# Surrogate-model predictions

At the ML-r²SCAN level, Mg₃W/amorphous SiO₂ (remark: a learned potential made the glass; this method failed a lab check) shows a WF_eff of 3.35 eV.

According to ML-r²SCAN, crystalline Hf3PdN4 on amorphous ZrO2 with 4.5 O/nm² between them (remark: a learned potential made the glass; this method failed a lab check) has a WF_eff of 4.24 eV.

According to ML-r²SCAN, Lu₃Si/amorphous HfO₂, with 7 interfacial O atoms per nm² (remark: a learned potential made the glass; this method failed a lab check) has a WF_eff of 3.32 eV.

At the ML-r²SCAN level, largely disordered CaCd/amorphous HfO₂ (remark: a learned potential made the glass; this method failed a lab check) shows a WF_eff of 3.31 eV.

At the ML-r²SCAN level, InMo/amorphous ZrO₂ (remark: a learned potential made the glass; this method failed a lab check) shows a WF_eff of 4.03 eV.

According to ML-r²SCAN, Ir₃Mn/amorphous Al₂O₃ (remark: a learned potential made the glass; this method failed a lab check) has a WF_eff of 4.87 eV.

At the ML-r²SCAN level, Sb₃Sr/amorphous Al₂O₃ (remark: a learned potential made the glass; this method failed a lab check) shows a WF_eff of 3.65 eV.

At the ML-r²SCAN level, RhV/amorphous ZrO₂ (remark: a learned potential made the glass; this method failed a lab check) shows a WF_eff of 4.19 eV.

According to ML-r²SCAN, Ir₃Sb/amorphous HfSiO₄, with 4.5 interfacial O atoms per nm² (remark: a learned potential made the glass; this method failed a lab check) has a WF_eff of 5.60 eV.

At the ML-r²SCAN level, crystalline Mo₃AlC₄/amorphous HfO₂, with 2 interfacial O atoms per nm² (remark: a learned potential made the glass; this method failed a lab check) shows a WF_eff of 3.99 eV.

At the ML-r²SCAN level, crystalline WNbC₂/amorphous Al₂O₃ (remark: a learned potential made the glass; this method failed a lab check) shows a WF_eff of 4.07 eV.

According to ML-r²SCAN, ZrOs/amorphous HfO₂ (remark: a learned potential made the glass; this method failed a lab check) has a WF_eff of 3.63 eV.

According to ML-r²SCAN, Ca3Ir on amorphous ZrO2 (remark: a learned potential made the glass; this method failed a lab check) has a WF_eff of 3.56 eV.

According to ML-r²SCAN, largely disordered Tl₃Ni/amorphous HfO₂ (remark: a learned potential made the glass; this method failed a lab check) has a WF_eff of 3.91 eV.

According to ML-r²SCAN, La₃Mg/amorphous HfO₂ (remark: a learned potential made the glass; this method failed a lab check) has a WF_eff of 3.27 eV.

At the ML-r²SCAN level, crystalline Nb₃ZrC₄/amorphous HfSiO₄, with 2 interfacial O atoms per nm² (remark: a learned potential made the glass; this method failed a lab check) shows a WF_eff of 5.18 eV.

According to ML-r²SCAN, crystalline HfPt/amorphous HfO₂ (remark: a learned potential made the glass; this method failed a lab check) has a WF_eff of 3.70 eV.

According to ML-r²SCAN, Pt₃Ag/amorphous HfSiO₄ (remark: a learned potential made the glass; this method failed a lab check) has a WF_eff of 4.87 eV.

According to ML-r²SCAN, Sr₃Si/amorphous Al₂O₃ (remark: a learned potential made the glass; this method failed a lab check) has a WF_eff of 3.20 eV.

According to ML-r²SCAN, crystalline AlW/amorphous Al₂O₃ (remark: a learned potential made the glass; this method failed a lab check) has a WF_eff of 3.88 eV.

At the ML-r²SCAN level, AlOs/amorphous HfO₂ (remark: a learned potential made the glass; this method failed a lab check) shows a WF_eff of 3.75 eV.

According to ML-r²SCAN, crystalline ScTiN₂/amorphous Al₂O₃, with 4.5 interfacial O atoms per nm² (remark: a learned potential made the glass; this method failed a lab check) has a WF_eff of 4.91 eV.

According to ML-r²SCAN, Sn₃Zn/amorphous SiO₂ (remark: a learned potential made the glass; this method failed a lab check) has a WF_eff of 4.16 eV.

According to ML-r²SCAN, MgTa/amorphous SiO₂ (remark: a learned potential made the glass; this method failed a lab check) has a WF_eff of 3.36 eV.